Surrogate-model predictions

Formula & Method & Remark & Result \\
\hline
TiPtSn(100) on an OsP2(101) substrate & estimated r²SCAN+rVV10 & - & interface separation energy 2.72 J/m^2 \\
LaBi(100) on a TiTe2(0001) substrate & estimated r²SCAN+rVV10 & - & interface separation energy 0.67 J/m^2 \\
P42/mcm AgTaF6(001) on Pm-3m CsPbF3(100) & estimated r²SCAN+rVV10 & - & interface separation energy 0.68 J/m^2 \\
Hf(0001)/HfSi2(111) (C49 structure) & estimated r²SCAN+rVV10 & this method has passed no lab check, and failed one on pairs that react & work of interfacial separation per unit area 4.14 J/m^2 \\
C2/m CoGe(110) on P-3m1 Ac2O3(0001) & estimated r²SCAN+rVV10 & this method failed a lab check: work of separation & interface separation energy 1.35 J/m^2 \\
Sc(0001)/PbWO4(001) (scheelite structure) & estimated r²SCAN+rVV10 & this method failed a lab check: a work of adhesion's change between two substrates & work of interfacial separation per unit area 2.69 J/m^2 \\
Mo3Te4(11-20) on a MoSe2(0001) substrate & estimated r²SCAN+rVV10 & this method failed a lab check: work of separation & interface separation energy 0.22 J/m^2 \\
ZrGe2(021) on a cubic CdS(110) substrate & estimated r²SCAN+rVV10 & this method failed a lab check: work of separation & interface separation energy 0.74 J/m^2 \\
Pnma PtSi(011) on R-3m NaInS2(10-11) & estimated r²SCAN+rVV10 & this method failed a lab check: work of separation & interface separation energy 0.93 J/m^2 \\
Fd-3m LaPt2(100) on Pnma Cr3C2(001) & estimated r²SCAN+rVV10 & - & interface separation energy 3.27 J/m^2 \\
Rb2Se(111) on a GaP(110) substrate & estimated r²SCAN+rVV10 & - & interface separation energy 0.26 J/m^2 \\
Sr(10-11) on a ThRh3(100) substrate & estimated r²SCAN+rVV10 & - & interface separation energy 2.82 J/m^2 \\
AuSn4(001) on a PtGe2(010) substrate & estimated r²SCAN+rVV10 & - & interface separation energy 1.52 J/m^2 \\
Ag(110) on a Fe3Al2Si4(021) substrate & estimated r²SCAN+rVV10 & - & interface separation energy 2.11 J/m^2 \\
Zr5Si3(0001) on an AgCuS(001) substrate & estimated r²SCAN+rVV10 & this method failed a lab check: work of separation & interface separation energy 3.33 J/m^2 \\
KZnF3(110) on a Cu2S(100) substrate & estimated r²SCAN+rVV10 & - & interface separation energy 0.59 J/m^2 \\
Ta(110) on a TiSi(001) substrate & estimated r²SCAN+rVV10 & - & interface separation energy 3.96 J/m^2 \\
TiTe2(0001) on a SrSn2As2(0001) substrate & estimated r²SCAN+rVV10 & - & interface separation energy 0.36 J/m^2 \\
Cu(111) on a CaNb2O4(011) substrate & estimated r²SCAN+rVV10 & this method failed a lab check: work of separation & interface separation energy 1.72 J/m^2 \\
K(100) on a ScAl3(100) substrate & estimated r²SCAN+rVV10 & - & interface separation energy 0.75 J/m^2 \\
Fm-3m Rb2Te(111) on Pbcm CaNb2O4(010) & estimated r²SCAN+rVV10 & - & interface separation energy 1.04 J/m^2 \\
R-3m Bi(01-12) on P63mc BeO(11-20) & estimated r²SCAN+rVV10 & this method failed a lab check: work of separation & interface separation energy 0.33 J/m^2 \\
PrScO3(001) on a LaCuOSe(102) substrate & estimated r²SCAN+rVV10 & - & interface separation energy 1.2 J/m^2 \\
Cu3Au(111)/TiC(001) (rock salt structure) & estimated r²SCAN+rVV10 & this method has passed no lab check, and failed one on pairs that react & work of interfacial separation per unit area 2.14 J/m^2 \\
Ti2AlN(0001) on a Ti3AlN(100) substrate & estimated r²SCAN+rVV10 & - & interface separation energy 3.79 J/m^2 \\
NbIr(110) on an orthorhombic perovskite BaTiO3(100) substrate & estimated r²SCAN+rVV10 & this method failed a lab check: work of separation & interface separation energy 3.27 J/m^2 \\
Li(110)/MoN(10−11) (δ-MoN structure) & estimated r²SCAN+rVV10 & this method has passed no lab check, and failed one on pairs that react & work of interfacial separation per unit area 2.6 J/m^2 \\
Cu(111) on a Ti2Se(100) substrate & estimated r²SCAN+rVV10 & - & interface separation energy 2.75 J/m^2 \\
SrTl(100) on a TaGe2(10-10) substrate & estimated r²SCAN+rVV10 & - & interface separation energy 2.05 J/m^2 \\
NdGa2(10-12) on an Au(100) substrate & estimated r²SCAN+rVV10 & - & interface separation energy 2.72 J/m^2 \\
NbO(100) on a SrMg2N2(0001) substrate & estimated r²SCAN+rVV10 & this method failed a lab check: work of separation & interface separation energy 2.01 J/m^2 \\
Ru(10-10) on a CaMoO4(101) substrate & estimated r²SCAN+rVV10 & this method failed a lab check: work of separation & interface separation energy 1.2 J/m^2 \\